Y6CoIr (space group C2/m) by ML-r²SCAN -> predicted VBM–CBM gap 0.00 eV
BaCuZnP$_2$ (space group C2/m, #12), (100)-oriented surface by ML-r²SCAN -> work function φ 3.51 eV
glassy 70.1HfO$_2$–11.7Lu$_2$O$_3$–11.7La$_2$O$_3$–6.5Al$_2$O$_3$ (mol%) by ML-r²SCAN with HSE06's shift (remark: a learned potential made the glass; this method failed a lab check) -> predicted Tauc band gap 5.54 eV
RbSnBi (space group Pnma, #62) by ML-r²SCAN+rVV10 -> average lattice thermal conductivity κ$_L$ at 300 K without isotope scattering (Boltzmann transport equation, r2SCAN) 0.283 W/m·K
P6222 NbGe2(0001) on Fm-3m TbH2(111), fit 3 by ML-r²SCAN+rVV10 (remark: this method failed a lab check) -> ideal work of separation 2.19 J m⁻²
CaMnRhO$_6$ (space group P312, #149), T = 300 K by ML-r²SCAN -> isotopically pure lattice thermal conductivity 8.3 W/m·K
amorphous Ca51Nb40B6La3 by ML-r²SCAN (remark: a learned potential made the glass) -> ΔE$_f$ 0.22 eV/atom
Ba$_2$CuSb$_2$ (space group C2/m, #12) by ML-r²SCAN+rVV10 -> ω$_p$ 0.37 eV